Surrogate-model predictions

ML-HSE06 predicts that W_Al-V_N in w-aluminum nitride has a binding energy (positive if they attract) (W_Al(+2) + v_N(+1) → W_Al–v_N(+3)) of -0.39 eV. estimated HSE06 gives Cu_Si-Fe_Si in quartz (silica) (No. 154) a binding energy (positive if they attract) (Cu_Si(-1) + Fe_Si(-1) → Cu_Si–Fe_Si(-2)) of 0.19 eV. ML-estimated HSE06 gives C on O's site next to a vacancy of Ga in β-Ga2O3 (C2/m) a binding energy (positive if they attract) (C_O(+4) + v_Ga(0) → C_O–v_Ga(+4)) of 7.1 eV. surrogate HSE06 predicts that In_Hf-V_Hf in monoclinic hafnium oxide (No. 14) has a binding energy (positive if they attract) (In_Hf(-1) + v_Hf(0) → In_Hf–v_Hf(-1)) of 0.23 eV.